Estimated by a model fitted to DFT

Formula; Symmetry; Case; Method; Remark; Result
Y3Al5O12; -; -2 state of Se on interstitial sites, garnet; surrogate r2SCAN; -; diffusion barrier 1.23 eV
CdTe; -; Be(i) in the 0 charge state, zinc-blende; estimated HSE06; -; rate-limiting migration barrier 0.67 eV
monoclinic Ga2O3; -; interstitial Mn immediately neighbouring one H atom in an interstitial position; estimated HSE06; shallow levels aren't counted; +3/+2 thermodynamic level (from VBM) 2.18 eV
tungstenite (WS2); P63/mmc; F on S's site next to F on S's site; ML-HSE06; -; stabilization energy of the pair in F_S(0) + F_S(+1) → F_S–F_S(+1) 0.61 eV
HfZrO4; Pc; Al at a site normally held by Hf adjacent to the Li interstitial, an ordered alloy; surrogate HSE06; shallow levels aren't counted; 0/-1 charge-state transition energy above the VBM 5.51 eV
4H-SiC; -; La substituting for C with N occupying one C site as its nearest neighbour; surrogate HSE06; -; binding energy evaluated at the conduction band's bottom 1.01 eV
cubic BN; -; Ca_B + V_B complex, q = -4; ML-predicted r2SCAN; -; migration energy 3.39 eV
cubic CeO2; -; Nb on Ce's site next to Sb on Ce's site; estimated HSE06; -; binding energy (attraction positive) for Nb_Ce(+1) + Sb_Ce(+1) → Nb_Ce–Sb_Ce(+2) 0.25 eV
GaP; F-43m; vacancy-mediated Hf_Ga (V_Ga partner) carrying total charge -2, zinc-blende; ML-r2SCAN; -; migration barrier 2.11 eV
HfO2; -; Pd(i)^+2, monoclinic; ML-predicted r2SCAN; -; migration energy 3.68 eV
zinc-blende GaAs; F-43m; 1NN complex of the Mg-on-Ga substitution with Ta substituting for Ga; ML-estimated HSE06; -; binding energy evaluated at mid-gap 0.52 eV
zinc-blende ZnTe; -; phosphorus substituting for zinc next to interstitial sodium; ML-estimated HSE06; -; binding energy associated with P_Zn(-1) + Na_i(+1) → P_Zn–Na_i(0) 0.69 eV
alpha-quartz SiO2; -; complex of Al at a site normally held by Si and a single Ba atom replacing Si at nearest-neighbour separation; ML-predicted HSE06; shallow levels aren't counted; transition level above valence band (-2/-3) 4.79 eV
α-Al2O3; -; Li on the Al sublattice in the first coordination shell of a vacancy on the Al sublattice; estimated HSE06; shallow levels aren't counted; -3/-4 ionization level above the VBM 2.56 eV
wurtzite ZnO; P63mc; Nb on the Zn sublattice in the first coordination shell of a single P atom replacing Zn; ML-predicted HSE06; shallow levels aren't counted; transition level below conduction band (+3/+2) 0.94 eV
wurtzite GaN; P63mc; N_i interstitial beside an extra, interstitial potassium atom; surrogate HSE06; shallow levels aren't counted; position of the +1/0 level above the VBM 1.85 eV